Surrogate-model predictions

We ran ML-estimated HSE06 on Au(C) diffusing via V(C) [-1] in SiC (3C) and found that its migration barrier is 5.16 eV.

We ran surrogate HSE06 on N on S's site next to interstitial O in bulk 2H-WS2 and found that its energy gain upon N_S(-1) + O_i(0) → N_S–O_i(-1) is 0.66 eV.

When the first-neighbour pair formed by F at an interstitial site and Nb occupying one Hf site in monoclinic HfO2 is calculated with ML-predicted HSE06 (remark: shallow levels aren't counted), the +1/0 thermodynamic level (from VBM) is 0.9 eV.

We ran estimated HSE06 on one Cr atom in an interstitial position and substitutional La on the Ga site side by side in InGaZnO4 in P2/m (an ordered alloy) (remark: shallow levels aren't counted) and found that its ε(+2/+1) referenced to the valence band edge is 1.97 eV.

We ran estimated HSE06 on one C atom in place of a host P atom next to Ga on the P sublattice in zinc-blende InP (remark: shallow levels aren't counted) and found that its -1/-2 level relative to the VBM is 1.16 eV.

When the Nb_Ga-C_i pair in wurtzite GaN is calculated with ML-HSE06 (remark: shallow levels aren't counted), the position of the +4/+3 level above the VBM is 0.16 eV.

When a Cr interstitial paired with a H_i interstitial in C in Fd-3m is calculated with ML-HSE06 (remark: shallow levels aren't counted), the +2/+1 level relative to the VBM is 0.32 eV.

We ran ML-HSE06 on Ni at an interstitial site adjacent to the W-on-Si substitution in hafnon, HfSiO4 (remark: shallow levels aren't counted) and found that its -1/-2 thermodynamic level (from VBM) is 6.18 eV.

We ran ML-estimated HSE06 on the C_Al-Fe_i complex in wurtzite AlN (remark: shallow levels aren't counted) and found that its transition level above valence band (0/-1) is 3.86 eV.

We ran surrogate HSE06 on substitutional Al on the Zr site adjacent to Be occupying one Zr site in zircon, ZrSiO4 (remark: shallow levels aren't counted) and found that its -1/-2 ionization level above the VBM is 1.83 eV.

We ran surrogate HSE06 on the first-neighbour pair formed by C occupying one Si site and substitutional Sn on the Si site in beta-Si3N4 in P63/m and found that its binding energy for E_F pinned at mid-gap is 0.45 eV.

We ran ML-predicted HSE06 on a Ca_Sr substitution paired with a Hf atom occupying a Sr site in tetragonal SrTiO3 (remark: shallow levels aren't counted) and found that its ε(+1/0) above the valence band maximum is 3.37 eV.